Output of a DFT surrogate for possibly hypothetical materials:

Crystal	Space group	System	Functional	Remark	Result
tetragonal MgF<sub>2</sub>(110)/orthorhombic NdGaO<sub>3</sub>(100) heterointerface	-	-	ML-r2SCAN+rVV10 with HSE06 band edges	4f levels left out	valence offset (film less substrate) -2.52 eV
rhombohedral PtCoO<sub>2</sub>(01-12) contact on trigonal ZrS<sub>2</sub>(0001)	-	-	ML-r2SCAN+rVV10 with HSE06 band edges	this method failed a lab check	electron barrier 0.27 eV
Y2RuAl4Ge2	I4/mmm	-	ML-DFT (r2SCAN)	-	bulk modulus 97 GPa
Cu(Mg) alloy at 900 K	-	-	ML-DFT (r2SCAN)	-	free energy of segregation to grain boundaries -0.44 eV
CaB<sub>2</sub>N<sub>2</sub>H<sub>10</sub> homobilayer	-	-	ML-r2SCAN+rVV10	this method failed a lab check	work of separation 0.277 J/m²
Zn9SiHg3SbTe15	R-3	at 300 K	ML-r2SCAN+rVV10	-	isotopically pure lattice thermal conductivity 0.77 W/(m K)
Cu<sub>2</sub>CdSnSe<sub>4</sub> (copper cadmium tin selenide)	I-42m, no. 121	(100) surface	ML-DFT (r2SCAN)	-	surface energy 0.45 J/m²
amorphous Sn79P21 oxide	-	-	ML-r2SCAN+rVV10	a learned potential made the glass	formation energy -1.86 eV/atom
a-SiCaO<sub>x</sub>N<sub>y</sub> (Si:Ca = 78:22, O:N = 82:18)	-	-	ML-r2SCAN+rVV10	a learned potential made the glass	Young's modulus 87 GPa
melt-quenched amorphous (SiO2)0.765(Al2O3)0.123(B2O3)0.111	-	-	ML-r2SCAN+rVV10	a learned potential made the glass	density 2.23 g/cm³
P-62m CaP(10-10) on Pnnm OsP2(001)	-	-	ML-r2SCAN+rVV10 with HSE06 band edges	-	valence offset (film less substrate) 0.05 eV
a-Hf<sub>0.6</sub>Mg<sub>0.27</sub>Ti<sub>0.1</sub>Si<sub>0.03</sub>O<sub>1.73</sub>	-	-	ML-r2SCAN+rVV10	a learned potential made the glass	formation energy -3.50 eV/atom
Mg<sub>2</sub>Ni<sub>3</sub>Sr<sub>2</sub>	C2/m, no. 12	-	ML-DFT (r2SCAN)	-	bulk modulus 45.4 GPa
a-Ga<sub>0.37</sub>Ta<sub>0.37</sub>Al<sub>0.26</sub>O<sub>1.87</sub>	-	-	ML-r2SCAN+rVV10	a learned potential made the glass	Young's modulus 102 GPa
Sr3CaY8Te4Se12	Fd-3m	-	ML-DFT (r2SCAN)	-	estimated band gap 1.73 eV
Ba3AsN	Pm-3m	Ba migration by the vacancy mechanism, charge: 2, path: the easiest	ML-HSE06 on a learned potential's paths	-	migration barrier 0.56 eV